Estimated by a model fitted to DFT

{"compound": "monoclinic HfO2", "system": "defect pair of a Fe interstitial and a substitutional Si impurity at the O site", "method": "ML-HSE06", "remark": "shallow levels aren't counted", "transition level above valence band (+1/0) [eV]": 3.03}
{"compound": "Al2 O3", "space_group": "C2/m", "system": "diffusion of the Ta_Al-v_Al complex, θ-phase, charge state -1", "method": "surrogate r2SCAN", "migration barrier [eV]": 2.76}
{"compound": "4H-SiC", "space_group": "P6_3mc", "system": "defect pair of a Si interstitial and a Cr interstitial", "method": "ML-HSE06", "remark": "shallow levels aren't counted", "transition level above valence band (0/-1) [eV]": 2.93}